Ru2B3 deposited on AlGaN2(10-10); ML-r²SCAN with HSE06 band edges (remark: this method failed a lab check); φBn: 1.69 eV
NbCo2Ga deposited on 4H-SiC(0001); ML-r²SCAN with HSE06 band edges (remark: this method failed a lab check); φBn: 1.09 eV
Ni2In on InAlP2(110); ML-r²SCAN with HSE06 band edges (remark: this method failed a lab check); φBn: 1.14 eV
ScPt3 deposited on O-terminated diamond(001); ML-r²SCAN with HSE06 band edges (remark: this method failed a lab check); φBn: 3.60 eV
Ni2Si deposited on 3C-SiC(110); ML-r²SCAN with HSE06 band edges (remark: this method failed a lab check); φBn: 0.60 eV
RhSb on CdTe(110); ML-r²SCAN with HSE06 band edges (remark: this method failed a lab check); φBn: 0.35 eV
LaCu2 deposited on AlN(000-1); ML-r²SCAN with HSE06 band edges (remark: this method failed a lab check); φBn: 2.81 eV
IrSn deposited on BAs(110); ML-r²SCAN with HSE06 band edges (remark: this method failed a lab check); φBn: 1.52 eV